* BaCaTh2O6 (I4mm): ML-r2SCAN r2SCAN high-frequency relative permittivity 4.0
* Mo2SeS3 (P2_1/m): ML-HSE06+D3 high-frequency relative permittivity 12
* AgIrF5 (C2/c): ML-r2SCAN and HSE06 high-frequency relative permittivity 2.9
* Sm4Ti3O12 (R-3): ML-HSE06 high-frequency relative permittivity 5.0
* BaErCuSe3 (Cmcm): ML-HSE06 high-frequency relative permittivity 6.3
* LaOS (Cmce): ML-r2SCAN high-frequency relative permittivity 5.4
* Rb4Al7P14W8S12 (P212121): ML-r2SCAN r2SCAN high-frequency relative permittivity 6.5
* Sr3MgO4 (Pm-3m): ML-r2SCAN high-frequency relative permittivity 3.7
* Zn3V2O8 (Cmce): ML-HSE06 high-frequency relative permittivity 4.2
* Pb(O2)2 (P2_1/c): ML-r2SCAN and HSE06 high-frequency relative permittivity 4.1
* PbHf3Si4O16 (P-4m2): ML-r2SCAN high-frequency relative permittivity 4.0
* K2Na2Cu2AsPO8 (P1): ML-HSE06 high-frequency relative permittivity 2.7
* Sc2GeS5 (C2/c): ML-HSE06, on the structure from r2SCAN+rVV10 high-frequency dielectric constant (HSE06) 6.1
* Ag2CdSiTe4 (Pmn2_1): ML-r2SCAN high-frequency relative permittivity 9
* BaHoGeAs3O12 (I-42d): ML-HSE06 high-frequency relative permittivity 3.0
* Tl4Si3O12 (I-43d): ML-HSE06, on the structure from r2SCANh high-frequency dielectric constant (HSE06) 3.7
* In4Hf3O12 (P-1): ML-r2SCAN high-frequency relative permittivity 4.5
* CeTh6ZrO16 (R-3m): ML-r2SCAN r2SCAN high-frequency relative permittivity 5.0
* Rb2WCl6 (Fm-3m): ML-HSE06 high-frequency relative permittivity 3.0
* CaHf(PO4)2 (P-43m): ML-HSE06 high-frequency relative permittivity 2.9
* Sc2CRuO8 (C2): ML-HSE06 high-frequency relative permittivity 5.1
* CaGaF5 (P2_1/c): ML-HSE06 high-frequency relative permittivity 2.0
* Mg4Ni2MnO8 (Pmmn): ML-r2SCAN+U and HSE06 high-frequency relative permittivity 4.0
* Sc3VO7 (C2221): ML-HSE06 high-frequency relative permittivity 5.2
* LiBS2 (I-42d): ML-HSE06 high-frequency relative permittivity 5.0
* Be15CoO16 (Cm): ML-r2SCAN high-frequency relative permittivity 3.2
* RaTa2Sn2As2O11 (C2/c): ML-r2SCAN high-frequency relative permittivity 4.4
* Mn2Sn3O8 (C2/m): ML-HSE06 high-frequency relative permittivity 3.7
* Mg4Se3S (Pm-3m): ML-r2SCAN high-frequency relative permittivity 5.6
* InGeSiSb (Pmc2_1): ML-r2SCAN r2SCAN high-frequency relative permittivity 15
* CaFeOTe (Cmc2_1): ML-HSE06 high-frequency relative permittivity 5.7
* Rb3Ba3Be2V3Se14 (Cm): ML-r2SCAN high-frequency relative permittivity 5.4